Rough figures, taken from calculations and perturbed at random

compound; space group; system; functional; remark; result
beta-Ga2O3; C2/m; Mg on Ga's site next to Sn on Ga's site; approximate HSE06; -; transition level above valence band (+1/0) 0.3 eV
alpha-GaN; -; Mg_Ga–Vac_Ga complex; approximate HSE06; "Mg_Ga–v_Ga(-4) may not be converged; Mg_Ga–v_Ga can rearrange into a lower defect"; transition level above valence band (-3/-4) 3.51 eV